Estimates for ideal, clean interfaces

Compound  Functional  Work of separation [J/m²]
CaCN₂ (011̄2)/Rb₂PtC₂ (112̄0) junction  ML-predicted r2SCAN+rVV10  0.54
Pm-3m BaNbO3(110) on Pm-3m MgAu(111)  ML-predicted r2SCAN+rVV10  1.2
Fd-3m LaRu2(100) on Pm-3m ZrRu(110)  ML-predicted r2SCAN+rVV10  3.63
WS₂ (0001)/CaTiO₃ (010) junction  ML-predicted r2SCAN+rVV10  0.45